Cu2SnZr2Se8 (C2/c) was studied in ML-r²SCAN, where its E_coh equals 4.1 eV per atom.
Within ML-r²SCAN, YbInSi4Ni5Pd4 (Cmce) is found to have an E_coh of 4.8 eV per atom.
the scandium iron silicide ScFeSi3 (Cmc21) was studied in ML-r2SCAN+rVV10, where its E_coh equals 5.2 eV per atom.
HfGa2Fe4Pd8Rh4 (P21/m) was studied in ML-r²SCAN, where its E_coh equals 4.9 eV per atom.